Learned estimates of DFT results for possibly hypothetical materials (not calculations):

formula, symmetry, system, theory, formation energy E_f [eV]
GeO2, "Cc, #9", "neutral vacant O site, O-rich growth conditions", ML-r²SCAN, 3.07